Surrogate-model predictions

With ML-predicted HSE06 hybrid DFT, we obtain for a complex of a vanadium interstitial defect and Sr substituting for Hf in monoclinic hafnium dioxide (P2_1/c, monoclinic) a complex binding energy (energy cost of separating the pair) for Sr_Hf^2- + vanadium_i^2+ -> (Sr_Hf–vanadium_i)^0 of 1.37 eV.